Machine-learning estimates, not calculations

Within ML-r2SCAN+rVV10, the FePd (001) (P4/mmm)/Pd (111) (Fm3̄m) interface is found to have a separation work of 4.51 J/m².

Within ML-r2SCAN+rVV10, the NiMnSb (100) (F4̄3m)/TiSb₂ (110) (I4/mcm) interface is found to have a separation work of 2.54 J/m².

Fm-3m Pt(111) on Pnma SrRuO3(010) was studied in ML-r2SCAN+rVV10, where its separation work equals 2.24 J/m².

Within ML-r2SCAN+rVV10, P31c Si3N4(10-10) on P21/c Ca3WO6(010) is found to have a separation work of 3.17 J/m².

Within ML-r2SCAN+rVV10, the PtCoO₂ (112̄0) (R3̄m)/NiTe₂ (0001) (P3̄m1) interface is found to have a separation work of 1.32 J/m².

Within ML-r2SCAN+rVV10, the NbN (101̄0) (P6̄m2)/Ag₂F (011̄1) (P3̄m1) interface is found to have a separation work of 1.27 J/m².

the Sc₂O₂S (0001) (P6₃/mmc)/SnO₂ (110) (P4₂/mnm) interface was studied in ML-r2SCAN+rVV10, where its separation work equals 1.14 J/m².

Within ML-r2SCAN+rVV10, the C (110) (Fd3̄m)/Li₂CeN₂ (0001) (P3̄m1) interface is found to have a separation work of 1.12 J/m².

the ThP (100) (Fm3̄m)/TaMoN (001) (P4/nmm) interface was studied in ML-r2SCAN+rVV10, where its separation work equals 1.37 J/m².

the Sb₂S₃ (100) (Pnma)/LaAlO₃ (110) (Pm3̄m) interface was studied in ML-r2SCAN+rVV10, where its separation work equals 0.69 J/m².

the NiS (112̄0) (R3m)/Fe (110) (Im3̄m) interface was studied in ML-r2SCAN+rVV10, where its separation work equals 3.15 J/m².

Within ML-r2SCAN+rVV10, the CuAlO₂ (112̄0) (P6₃/mmc)/Ta₃N₅ (001) (Cmcm) interface is found to have a separation work of 1.64 J/m².

Within ML-r2SCAN+rVV10, the Si (100) (Fd3̄m)/ZnSiAs₂ (100) (I4̄2d) interface is found to have a separation work of 1.68 J/m².

Within ML-r2SCAN+rVV10, Pnma CaSc2O4(100) on I-42d CuInTe2(103) is found to have a separation work of 0.89 J/m².

Within ML-r2SCAN+rVV10, the SrPd₂ (111) (Fd3̄m)/Sn (110) (I4₁/amd) interface is found to have a separation work of 2.09 J/m².

Within ML-r2SCAN+rVV10, I4/mcm Zr2Ni(211) on Fm-3m PbTe(110) (remark: this method failed a lab check: work of separation) is found to have a separation work of 1.84 J/m².

Pm-3m FeCo(110) on Pmn21 Cu2MgSiS4(010) was studied in ML-r2SCAN+rVV10 (remark: this method failed a lab check: work of separation), where its separation work equals 1.58 J/m².

Within ML-r2SCAN+rVV10, the Mg₂SiO₄ (100) (Pnma)/HfO₂ (001) (P4₂/nmc) interface is found to have a separation work of 1.2 J/m².

Within ML-r2SCAN+rVV10, Cmcm TiSi2(010) on I41md TaP(001) is found to have a separation work of 4.52 J/m².

Within ML-r2SCAN+rVV10, the C (100) (Fd3̄m)/BaSnF₆ (101̄0) (R3̄) interface is found to have a separation work of 0.43 J/m².

Within ML-r2SCAN+rVV10, the InP (110) (F4̄3m)/Sm₂O₂S (011̄1) (P3̄m1) interface is found to have a separation work of 0.5 J/m².

Within ML-r2SCAN+rVV10, the YCuS₂ (100) (Pnma)/CaWO₄ (101) (I4₁/a) interface is found to have a separation work of 0.74 J/m².

Within ML-r2SCAN+rVV10, the TaN (100) (Fm3̄m)/InAs (110) (F4̄3m) interface (remark: this method failed a lab check: work of separation) is found to have a separation work of 1.22 J/m².

Within ML-r2SCAN+rVV10, the Ti₂AlN (0001) (P6₃/mmc)/PtSe₂ (0001) (P3̄m1) interface is found to have a separation work of 2.79 J/m².

Within ML-r2SCAN+rVV10, F-43m GaN(110) on R-3m RbSmO2(10-14) is found to have a separation work of 0.84 J/m².

the TiIr₃ (100) (Pm3̄m)/Ru (101̄1) (P6₃/mmc) interface was studied in ML-r2SCAN+rVV10, where its separation work equals 5.7 J/m².

Sc (0001)/Sr-ended cubic perovskite-type SrMoO₃ (001) was studied in ML-r2SCAN+rVV10 (remark: this method has passed no lab check, and failed one on pairs that react), where its ideal work of separation (W_sep) equals 1.86 J/m².

Pnma LaInO3(110) on R-3c InF3(01-12) was studied in ML-r2SCAN+rVV10, where its separation work equals 1.69 J/m².

the Ti₃AlC (100) (Pm3̄m)/Mo₂N (100) (I4₁/amd) interface was studied in ML-r2SCAN+rVV10, where its separation work equals 5.25 J/m².

the ZnTe (111)B (F4̄3m)/MnTiO₃ (0001) (R3̄) interface was studied in ML-r2SCAN+rVV10, where its separation work equals 0.78 J/m².

I-42d AgGaS2(110) on Fddd InOF(100) was studied in ML-r2SCAN+rVV10, where its separation work equals 1.55 J/m².

Within ML-r2SCAN+rVV10, the NbPd₃ (101) (I4/mmm)/NbN (100) (Fm3̄m) interface is found to have a separation work of 3.06 J/m².